Surrogate-model predictions

According to ML-r2SCAN+rVV10, bcc Mo(110) on a monoclinic Pb2O3(10-1) substrate (remark: this method failed a lab check: work of separation) has an interface separation energy of 4.02 J/m^2. At the ML-r2SCAN+rVV10 level, AlB2-type YSi2(10-10) on an AlB2-type ThNi2(0001) substrate shows an interface separation energy of 4.23 J/m^2. At the ML-r2SCAN+rVV10 level, Fm-3m HfN(100) on R-3m RbYS2(11-20) (remark: this method failed a lab check: work of separation) shows an interface separation energy of 0.84 J/m^2. According to ML-r2SCAN+rVV10, Ga(010) on Li2O(110) (antifluorite structure) (remark: this method failed a lab check: a work of adhesion's change between two substrates) has a work of interfacial separation per unit area of 0.87 J/m^2. According to ML-r2SCAN+rVV10, fcc Au(111) on a NaCl-type NdSb(100) substrate has an interface separation energy of 1.61 J/m^2. At the ML-r2SCAN+rVV10 level, Pm-3m PdCu3(110) on R32 Ni3Se2(01-12) shows an interface separation energy of 1.89 J/m^2. According to ML-r2SCAN+rVV10, tetragonal Ni3P(110) on a cubic CuI(110) substrate (remark: this method failed a lab check: work of separation) has an interface separation energy of 1.01 J/m^2. According to ML-r2SCAN+rVV10, hexagonal NbSe2(0001) on an orthorhombic Pt2Ge3(100) substrate has an interface separation energy of 1.66 J/m^2.